crystal  space group  case  method  specific surface energy [J m⁻²]
(110) BeFe surface  P2_13  -  ML-r²SCAN  2.58
(100) Rh2Mg4Ce surface  P4_2/mnm  -  ML-r²SCAN  1.08
(110) Nb2Ta2CaBaN8 surface  Fd-3m  -  ML-r²SCAN  1.37
(121) Zn16Si8SnGe7As32 surface  I-4  -  ML-r²SCAN+rVV10  0.92
(010) GaZn2PdCa surface  Imm2  -  ML-r²SCAN  1.00
(310) CaGe8P4 surface  I4/m  -  ML-r²SCAN  0.69
(001) Si3Sb surface  Pmmn  -  ML-GGA-PBEsol  0.22
(111) WTaAgS4 surface  Cmcm  -  ML-r²SCAN  0.73
(010) Au3Pd2Mg3 surface  Pmmm  -  ML-r²SCAN  1.20
(100) GdOI surface  P1  -  ML-r²SCAN+rVV10  0.25
SnTe5  P21/m  (010) surface  ML-r²SCAN  0.15
(001) Al5CoSc surface  P4/mmm  -  ML-r²SCAN  1.59
(0001) In6Se surface  R-3m  -  ML-r²SCAN  0.33
(0001) Fe7B3 surface  P6_3mc  -  ML-GGA-PBEsol  3.09
(001) Cu2Ge surface  Pnma  -  ML-r²SCAN  0.83
(001) Ni8Al7NbLa2 surface  Pmmn  -  ML-r²SCAN+rVV10  1.26
(100) Co2MnF8 surface  Cmmm  -  ML-r²SCAN+U  0.44
Sr2Sn2Sb3P  C2  (111) surface  ML-r²SCAN+rVV10  0.54
Sc3Mg3Zn2  R3m  (11-20) surface  ML-r²SCAN  1.17
(01-12) La6AsO12 surface  R-3  -  ML-r²SCAN  0.73
(10-11) Cu4BaP2 surface  R-3m  -  ML-r²SCAN  0.85
(11-1) Si2SnO6 surface  P2_1/c  -  ML-r²SCAN+U  1.17
(11-1) GdO2H2Cl surface  P2_1/m  -  ML-r²SCAN  0.43
(14-50) Mg6Li surface  R-3  -  ML-r²SCAN  0.68